Output of a DFT surrogate for real and hypothetical materials (not simulated directly):

Formula; Space group; Method; Energy of formation [eV/atom]
Sr3Bi4; Cmcm; ML-r²SCAN; -0.84